Approximate values: calculated results with some random noise added.

Based on approximate r2SCAN+rVV10 with HSE06 band edges, the conduction band step from MgAs4 to Ge for the cubic Ge (110)/tetragonal MgAs4 (100) heterointerface is estimated at -0.08 eV.
In this work, the conduction band step from HgF2 to InGaSb2 for the tetragonal InGaSb2 (100) [zincblende (110)]/fluorite-type HgF2 (110) heterointerface at the approximate r2SCAN+rVV10 with HSE06 band edges level is about 0.3 eV.
When the cubic GaSb (110)/chalcopyrite-type CuPN2 (101) heterointerface is treated with approximate r2SCAN+rVV10 with HSE06 band edges, the conduction band step from CuPN2 to GaSb is -1.77 eV.
Method: approximate r2SCAN+rVV10 with HSE06 band edges; property: conduction band step from SnTe to ZrSe2; structure: P-3m1 ZrSe2(0001) on Fm-3m SnTe(100); value: 0.16 eV.
Q: What is the approximate r2SCAN+rVV10 with HSE06 band edges conduction band step from GaN to CaZrO3 for the orthorhombic CaZrO3 (100)/cubic GaN (110) heterointerface? A: about 0.3 eV.
We report the approximate r2SCAN+rVV10 with HSE06 band edges conduction band step from MoS2 to AlSb for the zinc-blende AlSb (111)B/hexagonal MoS2 (0001) heterointerface as 1.12 eV.
Approximate r2SCAN+rVV10 with HSE06 band edges puts the conduction band step from K3OI to Sb2Te3 for the rhombohedral Sb2Te3 (0001)/antiperovskite K3OI (100) heterointerface at -1.84 eV.
For the β-PbF2 (111)/PuBr3-type DyCl3 (010) heterointerface (remark: 4f levels left out), approximate r2SCAN+rVV10 with HSE06 band edges gives the conduction band step from DyCl3 to PbF2 as 1.00 eV.
